Output of a DFT surrogate for known or invented materials (not simulated directly):

crystal, space group, theory, result
trigonal Ga2Ge4O14Sr3, P321, ML-r2SCAN, zero-point energy 69.1 meV/atom
orthorhombic AsRb3Se4, Pnma, ML-r²SCAN+rVV10, crystal binding energy relative to isolated atoms 3.03 eV/atom
cubic F6Rb2SnZn, Fm-3m, ML-HSE06, estimated minimum direct band gap with spin-orbit coupling 5.13 eV
tetragonal K4Pd3S12Tl2Zn3, I-42m, ML-r²SCAN+rVV10, hole effective mass mh* in the (001) plane 2.22 m_e